Rough figures, taken from calculations and perturbed at random

Task: estimate the approximate HSE result for the hydrogen interstitial adjacent to lanthanum on the zirconium site in monoclinic ZrO$_{2}$ (space group P2$_{1}$/c) (remark: the host may rearrange around La_Zr–H_i(+2)).
Answer: (+2/+1) thermodynamic transition level above the valence band edge 0.6 eV